Estimated by a model fitted to DFT

## diamond, single K interstitial adjacent to N at a site normally held by C
surrogate HSE06 results
pair binding energy at total charge +1: 0.83 eV

## fcc Ag, He interstitial
estimated r2SCAN results
rate-limiting migration barrier: 0.09 eV

## bulk 2H-WSe2, nearest-neighbour configuration of Zn occupying one W site and substitutional S on the Se site
ML-estimated HSE06 results
remark: shallow levels aren't counted
(-2/-3) level measured from the valence band maximum: 1.21 eV

## NiSi2 (Fm-3m), Sr_Si + V_Si complex, fluorite-type
ML-estimated r2SCAN results
migration barrier: 2.09 eV

## wurtzite ZnO, Mg_Zn substitutional defect next to Ta at a site normally held by Zn
ML-HSE06 results
association energy for Mg_Zn(0) + Ta_Zn(+1) → Mg_Zn–Ta_Zn(+1): 0.01 eV

## La2O3 (P-3m1), Ga migration by the vacancy mechanism, hexagonal, on O's site, paired with a vacancy of O, charge -1
ML-r2SCAN results
migration barrier: 2.56 eV

## α-quartz GeO2 (P3121), Mg_Ge-Ti_Ge pair
ML-HSE06 results
remark: shallow levels aren't counted
position of the +2/+1 level above the VBM: 0.36 eV

## monoclinic ZrO2 (P21/c), nearest-neighbour configuration of a single Sr atom replacing Zr and the C interstitial
surrogate HSE06 results
remark: shallow levels aren't counted
-1/-2 level below the conduction band minimum: 1.73 eV

## 4H-SiC, nearest-neighbor pair of an extra, interstitial N atom and a Li_i interstitial
ML-HSE06 results
binding energy for E_F pinned at the conduction band's bottom: 1.86 eV

## wurtzite AlN, La on Al's site next to interstitial H
ML-predicted HSE06 results
stabilization energy of the pair in La_Al(0) + H_i(+1) → La_Al–H_i(+1): 0.87 eV

## cubic BN, beryllium substituting for boron paired with lithium replacing a boron atom
ML-HSE06 results
binding energy for E_F pinned at the valence band's top: 1.07 eV

## zinc-blende CdTe, Na on the Cd site next to a P_Te substitution
surrogate HSE06 results
defect-pair binding energy for Na_Cd(-1) + P_Te(+1) → Na_Cd–P_Te(0): 0.8 eV

## rhombohedral LaAlO3, K_La-Ni_La complex
surrogate HSE06 results
remark: shallow levels aren't counted
distance of the +1/0 level below the conduction band: 4.88 eV

## β-Ga2O3, Ca replacing a Ga atom paired with a Sn_Ga substitution
estimated HSE06 results
neutral binding energy: 3.84 eV

## zinc-blende AlAs, Mn_i defect adjacent to Ga substituting for Al
ML-estimated HSE06 results
neutral complex dissociation energy: 0.09 eV

## Hf0.5Zr0.5O2 in hafnia's polar orthorhombic form, with Hf and Zr in alternate (001) planes, Ga_O substitution next to an O interstitial
ML-estimated HSE06 results
pair binding energy (Ga_O(+3) + O_i(0) → Ga_O–O_i(+3)): 3.31 eV